Rough figures, taken from calculations and perturbed at random

approximate HSE06 gives the Sr-on-Hf substitution immediately neighbouring the S_O substitutional defect in monoclinic HfO2 (remark: S_O–Sr_Hf(+4) may not be converged) a transition level above valence band (+4/+2) of 1.76 eV.

approximate HSE06 predicts that N at an O site in α-Al2O3 [R-3c] has a transition level above valence band (+1/0) of 1.62 eV.

approximate HSE06 gives the B_Si-Ge_Si complex in 4H-SiC (remark: at or just beyond a band edge in HSE06) a thermodynamic +1/0 level above the valence band of 0.27 eV.